Machine-learning estimates, not calculations

diamond cubic Si [Fd-3m], Ga on Si's site next to Se on Si's site | estimated HSE06 | complex binding energy (isolated defects minus complex) for neutral pair from neutral constituents: 1.89 eV
wurtzite aluminium nitride [P63mc], defect pair of a germanium atom occupying an aluminum lattice site and a phosphorus atom occupying an aluminum lattice site | ML-predicted HSE06 | complex binding energy (isolated defects minus complex) for neutral pair from neutral constituents: 1.06 eV
4H-carborundum, defect pair of a nitrogen atom occupying a carbon lattice site and a palladium atom occupying a carbon lattice site | estimated HSE06 | complex binding energy (isolated defects minus complex) for (N_C-Pd_C) (q = +2) from N_C (q = +1) + Pd_C (q = +1): -0.19 eV
α-Al2O3 [R-3c], Hf on Al's site next to interstitial Mn | estimated HSE06 | complex binding energy (isolated defects minus complex) for (Hf_Al-Mn_i) (q = +3) from Hf_Al (q = +1) + Mn_i (q = +2): -0.71 eV
monoclinic hafnium(IV) oxide, interstitial titanium diffusion, q = 0 | ML-predicted r²SCAN | migration barrier: 2.61 eV
zinc-blende Si0.5Ge0.5, defect pair of an antimony atom occupying a germanium lattice site and the lithium interstitial, an ordered alloy | estimated HSE06 (remark: shallow levels aren't counted) | ε(0/2+) − E_v: 0.9 eV
beta-trisilicon tetranitride [P63/m], defect pair of a hafnium atom occupying a silicon lattice site and a tin atom occupying a silicon lattice site | ML-predicted HSE06 | complex binding energy (isolated defects minus complex) for E_F at midgap: -0.1 eV
zinc-blende boron monoarsenide, interstitial carbon diffusion, q = +2 | ML-r²SCAN | migration barrier: 1.14 eV